Neural-network predictions for materials that may not exist (not calculations)

Crystal, Space group, Functional, Remark, Result
TlHf₂RbF₁₀, "P2₁/c, No. 14", ML-DFT-r2SCAN, -, effective mass (holes) 9 m_0
Fe₀.₇₆Al₀.₁₁Pt₀.₀₈Si₀.₀₅ glass, -, ML-DFT-r2SCAN, a learned potential made the glass, density ρ 8.0 g/cm^3
Zn₂AgMg₂, "C2/c, No. 15", ML-DFT-r2SCAN, -, Drude plasma energy ħΩ_p 6.5 eV
La6MoO12, R-3, ML-GW (G₀W₀@r2SCAN), -, predicted band gap 4.1 eV
ZrN(100)/FeGa₃(001) interface, -, ML-r2SCAN+rVV10 with HSE06 band edges, this method failed a lab check, E_c − E_F at the interface 0.5 eV
NbCsS₅, "P2₁/c, No. 14", ML-DFT-r2SCAN, -, ion-clamped dielectric constant (r²SCAN) 5.3
Ir₆YCaB₄, "Pmmm, No. 47", ML-DFT-r2SCAN, -, elastic shear modulus 133 GPa
ordered Ga₂Se₁.₅S₁.₅, "I4₁md, No. 109", ML-DFT-r2SCAN, -, E_form -0.8 eV per atom
interface of AgTaO₃ with KTaO₃ on LaScO₃(001), -, an ML model of a dielectric-dependent hybrid + spin-orbit coupling, this method failed a lab check, VBO (AgTaO₃ relative to KTaO₃) 0.5 eV
Rh₃Bi₃Ga₂UBa₃, "R3m, No. 160", ML-DFT-r2SCAN, -, compression modulus 54 GPa
Mg2GeO4, Pnma, ML-DFT-HSE06, -, ε(0) 8
Ir(111) on LaInO3(100) (orthorhombic perovskite structure), -, ML-r2SCAN+rVV10 with HSE06 band edges, -, E_c − E_F at the interface 1.9 eV